Crystal & Space group & System & Method & Remark & Result \\
\hline
SrRaO$_{2}$(0001) slab & R$\bar{3}$m & - & ML-DFT (r2SCAN) & - & surface energy 0.66 J/m² \\
Rh$_{6}$Sn$_{10}$Ti$_{12}$Zr$_{3}$Ca$_{6}$(102) slab & P4/mmm & - & ML-DFT (r2SCAN) & - & surface energy 1.38 J/m² \\
VCe$_{2}$O$_{6}$ & Pnnm & - & ML-r2SCAN+U and HSE06 & - & electronic permittivity 5.20 \\
β-Al$_{0.25}$In$_{0.25}$Sc$_{1.5}$O$_{3}$/β-Al$_{0.25}$Ga$_{1.75}$O$_{3}$ heterostructure on β-Al$_{1.5}$In$_{0.5}$O$_{3}$(010) & - & - & an ML model of a dielectric-dependent hybrid + SOC & this method failed a lab check & hole barrier from the first layer into the second 0.06 eV \\
BiYO$_{3}$ & R3c & Zr$_{\mathrm{Y}}$, in the growth that favours it most & ML-r2SCAN with HSE06 band edges & further charges may be stable & formation energy with Fermi level in mid gap 0.24 eV \\
CoZnCa$_{3}$O$_{6}$ & C2/c & - & ML-DFT (r2SCAN) & - & bulk modulus 133 GPa \\
YSc3Zn12As12 & I-4m2 & - & ML-DFT (r2SCAN) & - & formation energy -0.58 eV per atom \\
Ba$_{0.5}$Pb$_{0.5}$TiO$_{3}$/AgNbO$_{3}$ heterostructure on Ba$_{0.5}$Pb$_{0.5}$TiO$_{3}$(001) & - & - & an ML model of a dielectric-dependent hybrid + SOC & this method failed a lab check & electron barrier from the first layer into the second -0.39 eV \\